This document contains no calculations or measurements, only machine-learned estimates of what each named method would give. Some random noise has been added.

When the vacancy-H pair (V_O–H_O) in A-La₂O₃ is treated with ML-predicted HSE06, the binding energy (positive if they attract) (between neutral defects) is 2.9 eV.
The short answer is that the ML-predicted r²SCAN segregation energy (best interface site versus semiconductor bulk, negative values favour pile-up) for nitrogen on the Si sublattice sitting between the Hf4CuSi4 (relaxed from COD 7213544) film and the Si(110) surface (remark: an idealized interface) is -2.6 eV.
The short answer is that the ML-predicted HSE06 association energy (neutral defects, positive if bound) for interstitial Co next to interstitial Ti in 2H-WS2 (P63/mmc) is 0.88 eV.
The ML-predicted HSE06 prediction for the E_bind (energy released on pairing) for neutral pair from neutral constituents of a Ti–S defect pair (Ti_i–S_i) in fluorite calcium difluoride is 6.7 eV.
The ML-predicted HSE06 prediction for the capture energy (drop in energy on adding one neutral interstitial to the neutral cluster) of the defect in α-germanium made by adding molybdenum at an interstitial site to a single Sb4V defect is about 1.2 eV.
Applied to Au on Si's site next to interstitial Li in α-quartz SiO2 (P3221), ML-predicted HSE06 gives the complex binding energy for neutral defects (energy cost of separating the pair) as 5.59 eV.
For the niobium interstitial at the interface of Si(110) with an overlayer of RhSi (FeSi type) (remark: an idealized interface), the ML-predicted r²SCAN dopant segregation energy (positive if the dopant prefers the semiconductor interior to every interface site) is -1.76 eV.
Note that the ML-predicted r²SCAN segregation energy (dopant energy at the best interface site minus that inside the semiconductor) for substitutional beryllium sitting between the RhIn (relaxed from COD 1539275) film and the Si(100) surface (remark: an idealized interface) is about -2.3 eV.
For reference, the ML-predicted HSE06 binding energy (positive if they attract) (between neutral defects) for a vacancy on the Cu sublattice adjacent to Si on the Cu site in cubic Cu2O (Pn-3m) is 2.2 eV.
For a layer of Au(111) on a substrate of TiSi2(111) (C49 structure) with 1.4e15 atoms/cm² of fluorine sandwiched between them (remark: this method has passed no lab check, and failed one on pairs that react), the relaxed separation work expected from ML-predicted r2SCAN+rVV10 is 0.4 J/m^2.
Turning to a vacancy decorated with three Ge on adjacent substitutional sites in silicon after capturing the Zn_i defect, the ML-predicted HSE06 trap binding energy (last interstitial only, all species neutral, positive if trapped) amounts to 4.81 eV.
At the ML-predicted HSE06 level, the binding energy (positive if they attract) (between neutral defects) for the complex formed by a substitutional vanadium atom and the Nb interstitial in germanium is 2.3 eV.
Next is F on the P site adjacent to a Cu interstitial defect (F_P–Cu_i) in InP, where ML-predicted HSE06 puts the association energy (neutral pair from neutral constituents, energy cost of separating the pair) at 1.0 eV.
If you need the relaxed work of separation (cost per unit area of detaching the film, with the impurity on the more favourable face) for the Ir(111)/Al2O3(01-12) (corundum structure) boundary decorated with oxygen at a dose of 3.1e14 cm^-2 (remark: this method failed a lab check: a work of adhesion's change between two substrates), ML-predicted r2SCAN+rVV10 gives 1.1 J/m^2.
